Rough figures, taken from calculations and perturbed at random

| Compound | Case | Theory | Result |
|---|---|---|---|
| diamond cubic Si | Ga_Si–Na_i | approximate DFT-HSE06 | binding energy (Fermi level in the middle of the gap, > 0 is attractive) 0.77 eV |
| monoclinic HfO2 | La_Hf–Zr_Hf | approximate DFT-HSE06 | binding energy ((La_Hf–Zr_Hf) (q = 0) formed from La_Hf (q = 0) + Zr_Hf (q = 0), > 0 is attractive) 0.08 eV |